A fitted model's guesses for known or invented materials.

When a neutral La monovacancy (VLa) in Th3LaC4 (Cm, no. 8) (lanthanum chemical potential at its upper limit) is calculated with ML-r2SCAN, the formation energy E_f is 2.87 eV.
When a La2I3Cl3(11-21) slab (P-6, no. 174) is calculated with ML-r²SCAN+rVV10, the valence band maximum below the vacuum level is 6.76 eV.